Estimates for ideal, clean interfaces

| Compound | Method | Remark | Result |
|---|---|---|---|
| Cc Cu2SiS3(010) on Pnma ScAlO3(100) | ML-r²SCAN+rVV10 | - | work per unit area to separate the interface into two free surfaces 1.53 J/m^2 |
| NbPd3(112) (I4/mmm)/MgCu2(111) (Fd-3m) stack | ML-r²SCAN+rVV10 | - | work per unit area to separate the interface into two free surfaces 3.61 J/m^2 |
| Pm-3m HoMg(100) on Fd-3m MgIn2S4(100) | ML-r²SCAN+rVV10 | this method failed a lab check: work of separation | work per unit area to separate the interface into two free surfaces 3.44 J/m^2 |
| ZrGe2(021) (Cmcm)/ZrRh3(110) (Pm-3m) stack | ML-r²SCAN+rVV10 | - | work per unit area to separate the interface into two free surfaces 3.77 J/m^2 |
| Nb2B3(010) (Cmcm)/Ba2PCl(10-14) (R-3m) stack | ML-r²SCAN+rVV10 | this method failed a lab check: work of separation | work per unit area to separate the interface into two free surfaces 1.45 J/m^2 |
| P4/mmm Ba2Nb5O9(001) on P4/nmm Ta2Se(001) | ML-r²SCAN+rVV10 | - | work per unit area to separate the interface into two free surfaces 0.79 J/m^2 |
| Re(0001) on ScN(001) (rock salt structure) | ML-r²SCAN+rVV10 | this method failed its lab check | reversible work per unit area to separate the interface into two free surfaces 2.06 J/m^2 |
| Cr2AlC(0001) (P6_3/mmc)/TaSi2(10-10) (P6_422) stack | ML-r²SCAN+rVV10 | - | work per unit area to separate the interface into two free surfaces 4.35 J/m^2 |
| Pm-3m MgAu(110) on P42/mnm GeO2(100) | ML-r²SCAN+rVV10 | this method failed a lab check: work of separation | work per unit area to separate the interface into two free surfaces 1.23 J/m^2 |
| InN(0001)B (P6_3mc)/KCuO2(110) (Cmcm) stack | ML-r²SCAN+rVV10 | - | work per unit area to separate the interface into two free surfaces 1.11 J/m^2 |
| Cs(110) (Im-3m)/ZnTe(100) (F-43m) stack | ML-r²SCAN+rVV10 | this method failed a lab check: work of separation | work per unit area to separate the interface into two free surfaces 0.73 J/m^2 |
| Al(100) (Fm-3m)/La(0001) (P6_3/mmc) stack | ML-r²SCAN+rVV10 | - | work per unit area to separate the interface into two free surfaces 2.25 J/m^2 |